Approximate values from a learned model.

Compound, Space group, System, Functional, Remark, Result
amorphous Mo₀.₆₆F₀.₃₄ (1.680 g/cm3), -, -, ML-r2SCAN+rVV10, a learned potential made the glass, per-atom formation energy -0.43 eV atom⁻¹
EuMnOSe, "Pna2₁, orthorhombic", -, ML-r²SCAN, -, elastic shear modulus 24.3 GPa
stack with a mixed oxide of lead (75%) and sodium (25%) between amorphous SiO₂ and amorphous HfO₂, -, -, ML-r²SCAN, a learned potential made the glass; this method failed a lab check; the HfO2 is largely crystalline, ΔV_T -1.137 V
Al₀.₆₈₇₅Ga₀.₃₁₂₅P/CdS heterostructure (substrate: Ge(110)), -, -, ML-HSE06 + SOC, this method failed a lab check, valence-band offset (Al₀.₆₈₇₅Ga₀.₃₁₂₅P minus CdS) 0.74 eV
Ca₂Ru, "I4/mmm, tetragonal", (001) face, ML-r2SCAN+rVV10, -, surface energy 0.43 J m-2
2L-CrLi₂Se₄, -, -, ML-r2SCAN+rVV10, this method failed a lab check, separation energy per unit area 0.308 J m-2
Pmmn RuB2(100) on P-4m2 AlInP2(100) [zincblende (110)], -, -, ML-r2SCAN+rVV10 with HSE06 band edges, this method failed a lab check, n-type Schottky barrier 0.85 eV
Tb5Ru19P12, R3m, "neutral Ru vacancy, Ru-rich", ML-r²SCAN, -, energy of formation 0.36 eV